# A fitted model's guesses for known or invented materials

[ML-r2SCAN+rVV10 and r2SCAN] Ag4ZrTe4 (I-42m): highest piezoelectric harvester figure of merit = 0.32 GPa
[ML-r2SCAN+U and HSE06] MgLaScMoO₆ (Pc): highest piezoelectric harvester figure of merit = 0.50 GPa